Rough figures, taken from calculations and perturbed at random

According to approximate HSE06, Ti substituting for Hf in the first coordination shell of S occupying one O site in monoclinic HfO2 in P21/c has a complex binding energy for total charge 0 of 0.2 eV.